Surrogate-model predictions

Formula  System  Method  Association energy for Cr_i(-1) + Li_i(+1) → Cr_i–Li_i(0) [eV]
monoclinic HfO2  Cr_i-Li_i complex  ML-HSE06  0.56